Estimated by a model fitted to DFT

Formula; Method; Remark; Work of separation W_sep [J m-2]
Ti₂InN(0001) [P6₃/mmc] grown on Nb₅N₆(0001) [P6₃/mcm]; estimated r²SCAN+rVV10; -; 2.4
Co(101̄0) [P6₃/mmc] grown on ThOTe(001) [P4/nmm]; estimated r²SCAN+rVV10; this method failed a lab check: work of separation; 1.3
Na(110) coating on lithiophosphate-type Li₃PO₄(010); estimated r²SCAN+rVV10; this method failed a lab check: a work of adhesion's change between two substrates; 0.4
I4/mcm Hf2Si(101) on Fm-3m TiN(100); estimated r²SCAN+rVV10; -; 2
I4/mcm Ni2B(101) on Fm-3m Mg2Sn(110); estimated r²SCAN+rVV10; this method failed a lab check: work of separation; 2.5
I41md NbP(103) on P63mc ZnS(0001)A; estimated r²SCAN+rVV10; this method failed a lab check: work of separation; 1
YPt₂(111) [Fd3̄m] grown on ZrB₂(101̄1) [P6/mmm]; estimated r²SCAN+rVV10; -; 3.5
ZrRh₃(100) [Pm3̄m] grown on PtS(101) [P4₂/mmc]; estimated r²SCAN+rVV10; this method failed a lab check: work of separation; 3
Cr(111) [Im3̄m] grown on LaGa₂(0001) [P6/mmm]; estimated r²SCAN+rVV10; -; 3.7
Ru(101̄0) [P6₃/mmc] grown on ZrO₂(110) [P2₁/c]; estimated r²SCAN+rVV10; this method failed a lab check: work of separation; 1.6
HfTe₃(001) [P2₁/m] grown on Hf₅Ge₃(101̄1) [P6₃/mcm]; estimated r²SCAN+rVV10; -; 2
LiGa(100) [Fd3̄m] grown on TaRu(110) [P4/mmm]; estimated r²SCAN+rVV10; -; 3
PdHg(101) [P4/mmm] grown on Hf₂Te(001) [C2/m]; estimated r²SCAN+rVV10; -; 1.5
YGe₃(001) [Cmcm] grown on GaGeTe(0001) [R3̄m]; estimated r²SCAN+rVV10; this method failed a lab check: work of separation; 0.4
NbP(001) [I4₁md] grown on Ga₂AsP(100) [P4̄m2] [zincblende (110)]; estimated r²SCAN+rVV10; this method failed a lab check: work of separation; 2.9
Hf₃Al₃C₅(0001) [P6₃/mmc] grown on YB₂(101̄1) [P6/mmm]; estimated r²SCAN+rVV10; -; 2.4
InI(010) [Cmcm] grown on SrSi₆N₈(100) [Imm2]; estimated r²SCAN+rVV10; -; 1.1
PtGe(011) [Pnma] grown on Tm(101̄0) [P6₃/mmc]; estimated r²SCAN+rVV10; -; 4
V₂GaC(0001) [P6₃/mmc] grown on LaZn(111) [Pm3̄m]; estimated r²SCAN+rVV10; -; 3
P42/nmc ZrO2(001) on I-42m Cu2ZnGeSe4(001); estimated r²SCAN+rVV10; -; 0.4
Li₂O(111) [Fm3̄m] grown on CuBS₂(110) [I4̄2d]; estimated r²SCAN+rVV10; -; 0.3
Zr₅Si₃(0001) [P6₃/mcm] grown on ZrTe₅(010) [Cmcm]; estimated r²SCAN+rVV10; -; 2.1
Ru(101̄0) [P6₃/mmc] grown on YF₃(010) [Pnma]; estimated r²SCAN+rVV10; this method failed a lab check: work of separation; 0.6
Fm-3m Co2FeSi(100) on Cmcm Sr3Sn2O7(100); estimated r²SCAN+rVV10; this method failed a lab check: work of separation; 2